Values estimated by a neural network for possibly hypothetical materials (not first-principles results).

Calculations on Sn(100) in contact with LaScO3(010) (orthorhombic perovskite type) with ML-r²SCAN+rVV10 (remark: this method failed a lab check) yield an interface separation energy of 0.99 J/m2.
With ML-r²SCAN+rVV10, we obtain for Ag(001) on Y-ended YB2(11−21) (aluminium diboride structure) (remark: this method failed a lab check) an interface separation energy of 1.94 J/m2.
Calculations on Ca2CeCu2Se5 [C2/m, monoclinic] with ML-DFT-HSE06 yield an estimated band-gap energy of 0.97 eV.
Calculations on CaZn7Sn8As16 [P-4] with ML-DFT-HSE06 yield an estimated band-gap energy of 0.67 eV.
With ML-HSE06, on the structure from r²SCAN, we obtain for PmAlO3 [Pnma, orthorhombic] a HSE06 electronic dielectric constant of 3.94.
With ML-r²SCAN+rVV10, we obtain for amorphous Sb45Ge5S50 (remark: a learned potential made the glass) a ρ of 4.34 g/cm³.
With an ML model of a dielectric-dependent hybrid + spin-orbit coupling, we obtain for β-AlIn0.5Ga0.5O3/β-AlGaO3 on β-Al0.5Ga1.5O3(−201) (remark: this method failed a lab check) a valence-band edge of the first layer above that of the second layer of 0.49 eV.
Calculations on amorphous TeO2–MgO–GeO2–Al2O3 (59.9 mol% TeO2, 28.4 mol% MgO, 10.2 mol% GeO2, 1.5 mol% Al2O3) with ML-DFT-r2SCAN (remark: a learned potential made the glass) yield a static relative permittivity εr of 14.6.